- rhombohedral CsSe2Y (No. 166), at 300 kelvin: ML-r2SCAN+rVV10 lattice thermal conductivity κ_pure of isotopically pure material 3.3 W m⁻¹ K⁻¹